Neural-network predictions (not first-principles results)

Compound  Space group  Case  Functional  Remark  Result
Ac2Al4Cu4SiGe4  P2/m  neutral Ge vacancy, Ge-rich  ML-r2SCAN meta-GGA  -  formation energy E_f 1.36 eV
BaZn₃In₂O₇  P6₃mc  -  ML-r2SCAN+rVV10, quasi-harmonic to first order  -  average linear CTE at 300 K (r2SCAN) 6.4 ppm/K
CdSiAs2  Pna21  (100) surface  ML-r2SCAN meta-GGA  -  ionization potential 5.28 eV
film of rhombohedral Ba₃Nb₂O₈(0001) on cubic AlSb(110)  -  -  ML-r2SCAN+rVV10  this method failed a lab check  work of separation W_sep 0.26 J/m^2
monolayer SnSe2 on NiAl(110)  -  -  ML-r2SCAN+rVV10 with HSE06 band edges  this method failed a lab check  Φ_Bn 0.36 eV
SrMgSbF  P4/nmm  -  ML-r2SCAN and r2SCAN+rVV10  -  electronic part of the relative permittivity (ε_el) 6.49
solid solution of technetium in cobalt at a temperature of 600 K  -  -  ML-r2SCAN meta-GGA  -  grain-boundary segregation free energy ΔG_seg -0.24 eV
BaSnSb  P-6m2  -  ML-r2SCAN meta-GGA  -  bulk resistivity at room temperature 68 micro-ohm cm